Estimated by a model fitted to DFT

CuInSe₂ (110) [I-42d] on CdGeAs₂ (110) [I-42d] by surrogate r2SCAN+rVV10 => work of separation 1.2 J/m²